At the ML-r²SCAN level, CaTa₃Al₃Co₃H₆Pt₄ (space group F-43m, No. 216) (remark: without LO-TO splitting) shows a highest-frequency Γ mode without LO–TO splitting of 1334 cm⁻¹.

At the ML-r2SCANh level, Ge3HfO8 (space group P2/m) (remark: without LO-TO splitting) shows a highest-frequency Γ mode without LO–TO splitting of 847 cm⁻¹.

According to ML-r²SCAN, CsBaBiTeO6 (space group F-43m) (remark: without LO-TO splitting) has a highest-frequency Γ mode without LO–TO splitting of 680 cm⁻¹.

At the ML-r²SCAN level, Li₂CaSiO₄ (lithium calcium silicate) (space group Pmn2₁, No. 31) (remark: without LO-TO splitting) shows a highest-frequency Γ mode without LO–TO splitting of 944 cm⁻¹.